Machine-learning estimates, not calculations

1. TiSe₂(0001) (P3̄m1) grown on KSnAs(101̄0) (P6₃mc): ML-predicted r2SCAN+rVV10 (remark: this method failed a lab check: work of separation) work of separation 0.61 J/m²